Co4NbAl (space group F-43m, no. 216) was studied in ML-r2SCAN, quasi-harmonic to first order, where its mean linear thermal expansion at 300 K by r2SCAN equals 9.4 10⁻⁶/K.
Within ML-r2SCAN, the Si–Te antisite pair in Np7Si2Te2 (space group Imm2, no. 44) (charge: 0) is found to have an energy to exchange two nearby atoms of 0.36 eV.
Within ML-r2SCAN+rVV10 with HSE06 band edges, P-3m1 Ge2Sb2Te5(0001) on I-43m Ca4Al6O13(100) is found to have a valence offset (film less substrate) of 2.03 eV.
La(111) on BaWO4(001) (scheelite structure) was studied in ML-r2SCAN+rVV10 with HSE06 band edges, where its electron barrier equals 1.07 eV.
Within ML-r2SCAN+rVV10 with HSE06 band edges, a Pt(111) (Fm-3m) contact to Ba2PbO4(001) (I4/mmm) (remark: this method failed a lab check) is found to have an electron barrier of 0.08 eV.
Within ML-r2SCAN+rVV10 with HSE06 band edges, a P-on-Ga antisite (PGa) in InGa2P3 (space group I-4m2, no. 119) (remark: further charges may be stable) is found to have a transition level above valence band (+1/0) of 1.09 eV.
Within ML-r2SCAN with hybrid band edges, amorphous Ti0.9B0.1O1.95 on GaN (remark: a learned potential made the glass; this method failed a lab check) is found to have an electron barrier of 0.68 eV.
Within ML-r2SCAN, TaNbRe2 (space group P-6) is found to have a shear modulus of 133 GPa.